Ag4Rh2B11 (No. 166) / ML-r2SCAN / shear modulus μ 87 GPa
KRbIn2I8 (Pm) / ML-r2SCAN+rVV10 / electron effective mass m* 0.70 m_e
a-Ge60Sb16Te24 (at.%) / ML-r2SCAN+rVV10 (remark: a learned potential made the glass) / mass density (ρ) 5.54 g cm⁻³
ZnBeS2 (No. 33), at 300 K / ML-r2SCAN / isotopically pure κ_ph 19.4 W/(m·K)
LiRu3O3 (111) (No. 221) / ML-r2SCAN / specific surface energy 1.37 J m⁻²
BeAu on AlGaAs2(110) / ML-r2SCAN with HSE06 band edges (remark: this method failed a lab check) / n-type SBH 1.06 eV
AlAs/Al0.25Ga0.75As0.5625P0.4375 interface, pseudomorphic on InP(001) / ML-HSE06 + spin-orbit coupling (remark: this method failed a lab check) / hole barrier from AlAs into Al0.25Ga0.75As0.5625P0.4375 -0.35 eV
TiMnCoGe (No. 8) / ML-r2SCAN / intraband plasma frequency 1.89 eV
Ca2Te3O8 (40-1) (No. 15) / ML-r2SCAN / ionization potential (IP) 6.14 eV
Ba2HgO2At2 (No. 12) / ML-r2SCAN and r2SCAN+rVV10 / static dielectric constant ε_0 10.7
amorphous Si80C9O8N3 at 2.199 g/cm³ / ML-r2SCAN+rVV10 (remark: a learned potential made the glass) / Young's modulus of elasticity 110 GPa
BaHf0.5Sn0.5O3/La0.5Y0.5GaO3 interface, pseudomorphic on LaGaO3(001) / an ML model of a dielectric-dependent hybrid + spin-orbit coupling (remark: this method failed a lab check) / electron barrier from BaHf0.5Sn0.5O3 into La0.5Y0.5GaO3 -0.53 eV
two-layer CuF(OH) / ML-r2SCAN+rVV10 (remark: this method failed a lab check) / work of separation W_sep 0.862 J m⁻²
ZrPt2Zn3 (No. 191) / ML-r2SCAN / bulk modulus B 166 GPa
amorphous SiO2/HfO2 with an oxide layer of 75% Ac and 25% Be / ML-r2SCAN (remark: a learned potential made the glass; this method failed a lab check; the HfO2 is largely crystalline) / ΔV_th -0.493 V
Zr7Se12 (No. 162) / ML-r2SCAN+rVV10 / shear modulus μ 31.4 GPa
Fd-3m LaPt2(100) on Pnma SrZrO3(010) / ML-r2SCAN+rVV10 with HSE06 band edges (remark: this method failed a lab check) / n-type SBH 1.16 eV
C14H24N6Rb2 (No. 2) / ML-r2SCAN / ε_∞ (r2SCAN) 2.52
Mn3InRh3Cl19F2 (R-3) / ML-r2SCAN (remark: without LO-TO splitting) / ω_max(Γ) 415 cm⁻¹
AgAsS2 (No. 155), at 300 K / ML-r2SCAN / isotopically pure κ_ph 0.55 W/(m·K)
amorphous Al74Ti26 oxide / ML-r2SCAN+rVV10 (remark: a learned potential made the glass) / mass density (ρ) 3.41 g cm⁻³
SrGeO3/K0.5Na0.5Nb0.5Sb0.5O3 on SrTiO3(001) / an ML model of a dielectric-dependent hybrid + spin-orbit coupling (remark: this method failed a lab check) / electron barrier from SrGeO3 into K0.5Na0.5Nb0.5Sb0.5O3 2.25 eV
amorphous SiO2/HfO2 with an oxide layer of 50% Al and 50% In, at 3.6×10¹⁴ cations/cm² / ML-r2SCAN (remark: a learned potential made the glass; this method failed a lab check; the HfO2 is largely crystalline) / ΔV_th -0.015 V
Ru5Ga3C (100) (No. 15) / ML-r2SCAN / vacuum work function 4.64 eV